# Learned estimates of DFT results for materials that may not exist

| compound | symmetry | case | theory | remark | result |
|---|---|---|---|---|---|
| orthorhombic SbGaTiTe<sub>3</sub> | Cmcm | - | ML-r2SCAN+rVV10 | - | predicted E<sub>gap</sub> 0.00 eV |
| PbNi2F9 | P321 | - | ML-r2SCAN0 | - | ε<sub>∞</sub> 3.26 |
| monoclinic Nd<sub>2</sub>Os<sub>2</sub>O | C2/m | - | ML-r2SCAN+rVV10 | - | G 53 GPa |
| rhombohedral Mg<sub>8</sub>O<sub>7</sub>(O<sub>2</sub>) | R-3m | neutral O vacancy defect, O-rich limit | ML-r2SCAN meta-GGA | - | E<sub>f</sub> 2.92 eV |
| melt-quenched amorphous Ti<sub>18.4</sub>In<sub>12.1</sub>Ta<sub>4.2</sub>O<sub>65.3</sub> | - | - | ML-r2SCAN+rVV10 | a learned potential made the glass | elastic modulus 113 GPa |
| tetragonal Ba<sub>6</sub>Sr<sub>3</sub>Be<sub>3</sub>As<sub>8</sub> | I-4c2 | - | ML-r2SCAN meta-GGA | - | formation energy -1.16 eV atom⁻¹ |
| Zr(0001) coating on ZrSiO<sub>4</sub>(100) | - | - | ML-r2SCAN+rVV10 | this method failed a lab check | ideal work of separation (W<sub>sep</sub>) 1.80 J/m^2 |
| tetragonal TiZnNi<sub>12</sub>Au<sub>10</sub> | I4/mmm | - | ML-r2SCAN meta-GGA | - | ħω_p 3.88 eV |
| Hf3Sc3V9InRu16 | R-3m | (11-20) surface | ML-r2SCAN meta-GGA | - | r²SCAN adsorption energy of H<sub>2</sub>O -0.98 eV |
| rhombohedral In<sub>6</sub>WO<sub>12</sub>(0001)/orthorhombic SiS<sub>2</sub>(100) heterostructure | - | - | ML-r2SCAN+rVV10 with HSE06 band edges | - | valence-band offset (In<sub>6</sub>WO<sub>12</sub> minus SiS<sub>2</sub>) -0.69 eV |
| rhombohedral Na<sub>2</sub>SrPbCl<sub>6</sub> | R3 | (01-12) surface plane | ML-r2SCAN+rVV10 | - | ionization potential (IP) 6.83 eV |
| cubic GeS<sub>2</sub> | Fd-3m | (2 1 0) surface plane | ML-r2SCAN meta-GGA | - | ionization potential (IP) 6.08 eV |
| two-layer CrSbS<sub>4</sub> | - | - | ML-r2SCAN+rVV10 | this method failed a lab check | interfacial work of separation 0.272 J/m^2 |
| Zr5Ge3N | P63/mcm | (11-22) surface | ML-RPBE | - | RPBE adsorption energy of H -1.03 eV |
| stack with a mixed oxide of titanium (75%) and lanthanum (25%) between amorphous SiO<sub>2</sub> and amorphous HfO<sub>2</sub> | - | - | ML-r2SCAN meta-GGA | a learned potential made the glass; this method failed a lab check; the HfO2 is largely crystalline | V<sub>t</sub> shift -0.219 V |
| BaSn2O3 | I41/amd | - | ML-r2SCAN meta-GGA | - | conduction-band effective mass 0.52 mₑ |